Estimated by a model fitted to DFT

Task: estimate the ML-r²SCAN+rVV10 result for TaAs(103)/Ir3Si4(100).
Answer: work per unit area to separate the interface into two free surfaces 2.02 J/m2

Task: estimate the ML-r²SCAN+rVV10 result for Pm-3m TiIr3(110) on P63/mmc Ti(0001).
Answer: work per unit area to separate the interface into two free surfaces 6.26 J/m2

Q: What does ML-r²SCAN+rVV10 give for Fddd TiSi2(111) on Pnma Ni2Si(001)?
A: The work per unit area to separate the interface into two free surfaces is 3.36 J/m2.

Q: What does ML-r²SCAN+rVV10 give for a RuAl(110)/corundum-type Ga2O3(0001) stack (remark: this method failed a lab check: a work of adhesion's change between two substrates)?
A: The reversible work per unit area to separate the interface into two free surfaces is 1.57 J/m2.